ML estimates for possibly hypothetical materials

Calculations on the (111) surface of SnO2 [P21/c] with ML-r2SCAN+rVV10 yield a VBM depth below vacuum of 7.59 eV.